# Machine-learning estimates for possibly hypothetical materials (not first-principles results)

compound, functional, remark, separation work [J m-2]
P63/mmc LaSeF(0001) on a P63/mmc Al5C3N(0001) substrate, ML-r2SCAN+rVV10, this method failed a lab check, 0.71
I-42d ZnSnP2(110) on a Fm-3m NaI(100) substrate, ML-r2SCAN+rVV10, this method failed a lab check, 0.23
"P-421c Pd4Se(001) on a Cmcm BaPdS2(110) substrate, fit 2", ML-r2SCAN+rVV10, this method failed a lab check, 1.64
P-62m SrP(10-10) on a Fdd2 Au2O3(010) substrate, ML-r2SCAN+rVV10, this method failed a lab check, 3.68